Machine-learning estimates, not calculations

| Crystal | Symmetry | System | Theory | Remark | Result |
|---|---|---|---|---|---|
| baddeleyite-type HfO$_{2}$ | - | F-Nb pair (FO–NbHf) | surrogate HSE06 | shallow levels aren't counted | (-2/0) defect level below the bottom of the conduction band 0.02 eV |
| monoclinic ZrO$_{2}$ | No. 14 | C-Ca pair (CZr–CaZr) | ML-estimated HSE06 | shallow levels aren't counted | (-6/-4) defect level above the top of the valence band 5.18 eV |
| C | Fd-3m | Be on C's site next to interstitial Li | ML-HSE06 | - | binding energy E$_{b}$ for Fermi level in the middle of the gap (positive = bound) 3.87 eV |
| theta-Al2O3 | C2/m | W on Al's site next to interstitial H | ML-estimated HSE06 | - | binding energy E$_{b}$ for W$_\text{Al}^{+1}$ + H$_\text{i}^{-1}$ -> (W$_\text{Al}$-H$_\text{i}$)$^{0}$ (positive = bound) 1.67 eV |